Machine-learning estimates for possibly hypothetical materials (not calculations)

ML-r²SCAN run on PtMg in P4/mmm, (106) surface finished: E_vac − E_F = 4.07 eV